Note: every value here is a machine-learned estimate of the named method's result; none was calculated or measured. Some random noise has been added.

This section concerns a defect pair in ZrSiO4 with a single Li atom replacing Si next to Li occupying one Si site, whose neutral-state binding energy in ML-predicted HSE06 is -0.3 eV.
Evaluating the neutral binding energy (referenced to the two isolated neutral defects, positive if pairing is favoured) for Si on the O sublattice with the Sc_Cu substitutional defect as its nearest neighbour in cuprite Cu2O with ML-predicted HSE06 gives 0.5 eV.
Next is the nearest-neighbour configuration of a vacant Se site and the Cu-on-Zn substitution in zinc-blende ZnSe, where ML-predicted HSE06 puts the neutral-pair binding energy at 2.7 eV.
The predicted binding energy for the Si vacancy and the Ga-on-Si substitution side by side in Si3N4 (remark: all defects neutral), using ML-predicted HSE06, is 0.54 eV.
In this work, the defect-pair binding energy for one Ti atom in an interstitial position directly beside an interstitial Pd atom in cuprite Cu2O (remark: all defects neutral) at the ML-predicted HSE06 level is about 2.10 eV.
With ML-predicted HSE06, the binding energy (neutral pair relative to its separate neutral parts, positive if bound) for a defect pair in Y2O3 with substitutional Bi on the O site next to F occupying one O site is 3.1 eV.
The value we adopt for the ML-predicted HSE06 defect binding energy (pair and separate parts all uncharged, positive means bound) of the nearest-neighbour configuration of Ta at a site normally held by Te and a single Te vacancy in monolayer MoTe2 is about 0.12 eV.
We report the ML-predicted HSE06 binding energy for a complex of Cr at a site normally held by Mo and the Mo monovacancy at nearest-neighbour separation in MoS2 (P63/mmc) (remark: all defects neutral) as 0.36 eV.
The predicted binding energy (drop in energy from two distant neutral defects to one neutral pair) for zircon, ZrSiO4 with an interstitial Ta atom sitting right next to H at an interstitial site, using ML-predicted HSE06, is 1.40 eV.
Going by ML-predicted HSE06, the pair binding energy (energy of the isolated neutral defects minus that of the neutral pair) for the 1NN complex of interstitial Li with a single Au atom replacing Si in α-quartz SiO2 should be about 5.81 eV.
Turning to GaSb containing an extra vanadium atom between lattice sites and the Fe_i defect as nearest neighbours, the ML-predicted HSE06 pair stabilization energy (energy saved by combining two neutral defects into a neutral complex) amounts to about 2.3 eV.
In the ML-predicted HSE06 description of a pair of adjacent defects in rutile SnO2 comprising Cr at a site normally held by Sn and P occupying one O site, the pair binding energy (neutral charge states, negative if unbound) is about 1.6 eV.
Turning to one Co atom in an interstitial position directly beside the P-on-N substitution in cubic BN, the ML-predicted HSE06 pairing energy (isolated neutral defects minus neutral pair, positive if bound) amounts to 1.5 eV.
